# Machine-learning estimates for known or invented materials

We ran ML-RPBE on the (221) face of MnAl (manganese aluminum) [Pm3̄m] and found that its RPBE-calculated hydrogen adsorption energy ΔE_H* is -0.3 eV. When the HfSiO₄/largely disordered PtY interface is calculated with ML-r²SCAN (remark: a learned potential made the glass; this method failed a lab check), the metal gate effective work function is 3.7 eV. When the (112) face of MnTe₃ [I4/mmm] is calculated with ML-r²SCAN, the surface energy is 0.2 J m-2. When a solid solution of mercury in silver at a temperature of 550 K is calculated with ML-r²SCAN, the free energy of grain boundary segregation is -0.1 eV. We ran ML-r²SCAN with HSE06's shift on glassy TiLaOx (Ti:La = 79:21) (remark: a learned potential made the glass; this method failed a lab check) and found that its estimated E_Tauc is 4.2 eV. We ran ML-r²SCAN on the SiO₂/MgTa interface (remark: a learned potential made the glass) and found that its unrelaxed work of adhesion is 1.3 J m-2. We ran ML-r²SCAN on Sr₃YO₃Cl₃ [Pmm2] (at 300 kelvin) and found that its k_L (no isotope scattering) is 2.8 W/(m K). When Rb2VCl3F [Immm] is calculated with ML-HSE06, the estimated E_g is 4.1 eV. We ran ML-r²SCAN with HSE06 band edges on C on the Sb site in arsenopyrite-type rhodium diantimonide (remark: further charges may be stable) and found that its (-/0) thermodynamic transition level above the valence band edge is 0.0 eV. We ran ML-r²SCAN on La₂Mn₃B₂O₁₀ [R3̄m] and found that its bulk modulus B is 155 GPa. We ran ML-r²SCAN on a-SiO₂/a-HfO₂ (oxide layer: 75% Dy + 25% Zr) (remark: a learned potential made the glass; this method failed a lab check; the HfO2 is largely crystalline) and found that its ΔV_T is -0.31 V. When β-AlGaO3/β-Al1.5In0.25Ga0.25O3 on β-Al0.5Ga1.5O3(−201) is calculated with an ML model of a dielectric-dependent hybrid + SOC (remark: this method failed a lab check), the valence band offset of the first layer with respect to the second layer is -0.1 eV. We ran ML-r²SCAN+rVV10 on a neutral Ag vacancy in Ag₃LaSe₄ [C2/m] (Ag-rich limit) and found that its formation energy is 0.6 eV. When BaNa2MnAsPO8 [P-1] is calculated with ML-HSE06, the electronic part of the relative permittivity (ε_el) is 2.7. We ran ML-HSE06 on a learned potential's paths on interstitial P (Pᵢ) diffusion in AlP₃O₉ (aluminum metaphosphate) [Cc] (ion charge: 2, path: the easiest) and found that its diffusion energy barrier is 1.3 eV. We ran ML-r²SCAN on amorphous Si48N35P17 oxide (remark: a learned potential made the glass) and found that its static k value is 5.2. When LaₓBi₁₋ₓLuO₃ (x = 0.5)/LaGaₓSc₁₋ₓO₃ (x = 0.5), pseudomorphic on SrTiO₃(001) is calculated with an ML model of a dielectric-dependent hybrid + SOC (remark: this method failed a lab check), the valence band offset of the first layer with respect to the second layer is 1.2 eV. When interstitial Na (Naᵢ) diffusion in Na₂Bi₂Sm₂TeO₁₀ [P2₁/c] (ion charge: 1, path: the easiest) is calculated with ML-HSE06 on a learned potential's paths, the diffusion energy barrier is 0.3 eV. When Lu₂HgSiO₆ [P2₁/c] is calculated with ML-HSE06, the estimated E_g is 3.5 eV. When amorphous Zr35Ta24W21Al20 oxide is calculated with ML-r²SCAN+rVV10 (remark: a learned potential made the glass), the mass density (ρ) is 5.9 g/cm^3. When β-(InₓGa₁₋ₓ)₂O₃ (x = 0.125)/β-AlGaO₃, pseudomorphic on β-In₀.₂₅Ga₁.₇₅O₃(001) is calculated with an ML model of a dielectric-dependent hybrid + SOC (remark: this method failed a lab check), the conduction band offset of the second layer with respect to the first layer is 1.0 eV. We ran ML-r²SCAN+rVV10 with HSE06 band edges on an In(101)/NaCl(001) stack and found that its barrier height Φ_Bn is 2.7 eV. We ran ML-r²SCAN with HSE06 band edges on BeCo on an AlGaAs₂(110) substrate (remark: this method failed a lab check) and found that its barrier height Φ_Bn is 0.7 eV. When the (112̄2) face of SnTa₂O₆ [P31m] (from the bulk band edges) is calculated with ML-r²SCAN, the valence band maximum below the vacuum level is 6.6 eV. We ran ML-r²SCAN on a neutral Ge vacancy in Pt2Ge5 [C2/c] (Ge-rich) and found that its formation energy is 0.7 eV. We ran ML-r²SCAN+rVV10 on Fe(110) on TiSi2(111) (C49 structure) (remark: this method failed a lab check) and found that its interfacial work of separation is 3.8 J m-2. When a solid solution of bromine in rhodium at a temperature of 600 K is calculated with ML-r²SCAN, the free energy of grain boundary segregation is -1.4 eV. When KLiNbOF5 [P4/nmm] is calculated with ML-r²SCAN, the electronic part of the relative permittivity (ε_el) is 2.2. We ran ML-r²SCAN+U+rVV10 on Cs4V5Hg2I12Br8 [C2/m] and found that its estimated E_g is 0.0 eV. We ran ML-HSE06 + SOC on Al₀.₅Ga₀.₅As₀.₆₂₅Sb₀.₃₇₅/In₀.₀₆₂₅Al₀.₆₂₅Ga₀.₃₁₂₅As, pseudomorphic on GaAs(001) (remark: this method failed a lab check) and found that its valence band offset of the first layer with respect to the second layer is 0.7 eV. We ran ML-r²SCAN+rVV10 on glassy W₀.₄₇Al₀.₃₅Ta₀.₁₈Ox (remark: a learned potential made the glass) and found that its mass density (ρ) is 5.3 g/cm^3. When InₓGa₁₋ₓAs (x = 0.75)/In₀.₈₁₂₅Al₀.₁₈₇₅As₀.₉₃₇₅P₀.₀₆₂₅, pseudomorphic on InP(110) is calculated with ML-HSE06 + SOC (remark: this method failed a lab check), the conduction band offset of the second layer with respect to the first layer is 0.2 eV.